Machine-learning estimates, not calculations

ML-estimated DFT-HSE06 predicts that a defect pair of the lithium interstitial and substitutional sulfur on the nitrogen site in wurtzite GaN [No. 186] has a pairing energy for p-type limit, EF = Ev (isolated defects minus complex) of -0.42 eV.